Learned estimates of DFT results for materials that may not exist (not simulated directly).

Compound  Symmetry  Method  Vibrational Helmholtz free energy at 200 K [meV per atom]
Sr2BTaO6  P21/c, No. 14  ML-r2SCAN meta-GGA  62
Ga4SnAs2Te  I-42m, No. 121  ML-r2SCAN+rVV10  3
Bi4Cu4O4Se3S  P4mm, No. 99  ML-r2SCAN meta-GGA  3
Y5Ir3  P63/mcm, No. 193  ML-r2SCAN meta-GGA  -16
HfAl3ZnSi3  P4/mmm, No. 123  ML-r2SCAN meta-GGA  25
PbClF (lead fluorochloride)  P4/nmm, No. 129  ML-r2SCAN meta-GGA  -7
SrCd(BO3)F  C2/m, No. 12  ML-r2SCAN meta-GGA  59
Li2Cu2Te3Se3  R-3m, No. 166  ML-r2SCAN+rVV10  -7